Machine-learning estimates, not calculations

- hexagonal KSnAs (10-10) with an orthorhombic In4Se3 (010) overlayer: ML-predicted r2SCAN+rVV10 work of separation per unit area 0.46 J m⁻²